{"formula": "V2NbHfAsN", "sg": "Pbcn, #60", "xc": "ML-DFT (r2SCAN)", "reflectance at a wavelength of 650 nm [%]": 56}